Property summary for Ni2.9Rh0.1C (R-3c, no. 167): ML-estimated lattice parameter a, 7.36 Å.
In the case of RbCl0.95Br0.05 [Fm-3m, no. 225], the room-temperature ML-estimated a lattice parameter is 7.74 Angstrom.
The tabulated ML-estimated cell parameter a of AlMo3.8Cr0.2S8 (F-43m, no. 216) is 0.881 nm.
The ML-estimated lattice parameter a of EuSiS4 (P6/mmm, no. 191) is close to 8.80 Å.